Approximate values from a learned model for materials that may not exist (not calculations)

ML-r2SCAN + SOC predicts that Ca2SnO4 (space group Fd-3m) has a VB spin splitting of 0.0 meV.
ML-r2SCAN + SOC predicts that the magnesium tin lead oxide Mg4Sn3PbO12 (space group P1) has a VB spin splitting of 6.6 meV.
ML-r2SCAN + SOC predicts that C5H11Br2NO2PtS (space group P1) has a VB spin splitting of 26.3 meV.
ML-r2SCAN + SOC predicts that Fr3RbLi2Tl13Cl21 (space group P1) has a VB spin splitting of 2.1 meV.
ML-r2SCAN + SOC predicts that intermetallic Cs3K2CoBi2 (space group R-3m) has a VB spin splitting of 0.0 meV.
ML-r2SCAN + SOC gives Li1 O6 Ta1 Te1 (space group P1) a VB spin splitting of 3.1 meV.
ML-r2SCAN + SOC gives Ag8 Ba1 Cd3 Si4 Te16 (space group I-42m) a VB spin splitting of 2.0 meV.
ML-r2SCAN + SOC gives the rubidium lanthanum neptunium sulfide Rb4LaNp3S8 (space group R-3m) a VB spin splitting of 0.0 meV.
ML-r2SCAN + SOC gives C12H8O3Ge (space group P-1) a VB spin splitting of 0.0 meV.
ML-r2SCAN + SOC predicts that mercury(II) arsenate (Hg3(AsO4)2) (space group P21/c) has a VB spin splitting of 0.0 meV.
ML-r2SCAN + SOC predicts that RbRe2O4F7 (space group P2/c) has a VB spin splitting of 0.0 meV.
ML-r2SCAN + SOC gives the francium nickel telluride Fr2Ni3Te4 (space group P42/m) a VB spin splitting of 0.0 meV.
ML-r2SCAN + SOC predicts that Ca2 F12 Mg3 O2 S3 (space group P-1) has a VB spin splitting of 0.0 meV.
ML-r2SCAN + SOC predicts that F2 La3 O4 Se2 V1 (space group P-1) has a VB spin splitting of 0.0 meV.
ML-r2SCAN + SOC predicts that the francium sodium indium telluride Fr2NaInTe3 (space group Cmme) has a VB spin splitting of 0.0 meV.
ML-r2SCAN + SOC gives Sr2CaAl2O6 (space group I4/mmm) a VB spin splitting of 0.0 meV.
ML-r2SCAN + SOC predicts that the barium aluminum indium selenide BaAlInSe4 (space group Cmc21) has a VB spin splitting of 0.4 meV.
ML-r2SCAN + SOC predicts that the barium actinium gallium telluride Ba2AcGaTe5 (space group Cmc21) has a VB spin splitting of 0.0 meV.
ML-r2SCAN + SOC predicts that the rubidium scandium vanadium oxide Rb3ScV2O8 (space group P-3m1) has a VB spin splitting of 0.0 meV.
ML-r2SCAN + SOC predicts that O8 P1 V1 Y2 (space group Fmm2) has a VB spin splitting of 0.0 meV.
ML-r2SCAN + SOC predicts that Si10H9Ho2N3O8 (space group P-1) has a VB spin splitting of 0.0 meV.
ML-r2SCAN + SOC predicts that Ba4 Mn2 O1 S7 Sr2 (space group P21/m) has a VB spin splitting of 0.0 meV.
ML-r2SCAN + SOC predicts that Bi1 Lu1 O2 Te1 (space group P21/m) has a VB spin splitting of 0.0 meV.
ML-r2SCAN + SOC predicts that the promethium aluminum oxide Pm3AlO6 (space group Cc) has a VB spin splitting of 4.4 meV.
ML-r2SCAN + SOC predicts that the scandium gold sulfide ScAuS2 (space group R-3m) has a VB spin splitting of 0.0 meV.
ML-r2SCAN + SOC gives Sr3Sn2As4 (space group P213) a VB spin splitting of 16.3 meV.
ML-r2SCAN + SOC gives Rb2PbMnBr6 (space group P21/c) a VB spin splitting of 0.0 meV.
ML-r2SCAN + SOC predicts that C14H18F2Ti6O6Pd (space group P-1) has a VB spin splitting of 0.0 meV.
ML-r2SCAN + SOC predicts that Br2 Ca6 H1 N3 (space group P-3m1) has a VB spin splitting of 0.0 meV.
ML-r2SCAN + SOC predicts that H10 N14 Te5 (space group P-1) has a VB spin splitting of 0.0 meV.
ML-r2SCAN + SOC predicts that AsPO3 (space group P1) has a VB spin splitting of 0.8 meV.
ML-r2SCAN + SOC gives molybdenum oxytetrafluoride (MoOF4) (space group I4) a VB spin splitting of 7.9 meV.